Estimated by a model fitted to DFT

According to ML-predicted HSE06, the Fe(i)-F(O) associate in theta-Al2O3 has a pair binding energy (F(O)′ + Fe(i)^× → (F(O)–Fe(i))′, > 0 is attractive) of 1.07 eV.
According to ML-predicted HSE06, the Fe(i)-Na(Ga) associate in hexagonal GaN has a pair binding energy (Na(Ga)^× + Fe(i)^•• → (Na(Ga)–Fe(i))^••, > 0 is attractive) of 2.47 eV.
At the surrogate HSE06 level, the C(i)-Nb(Hf) associate in monoclinic HfO2 (space group #14) shows a pair binding energy (Fermi energy at mid-gap, > 0 is attractive) of 0.3 eV.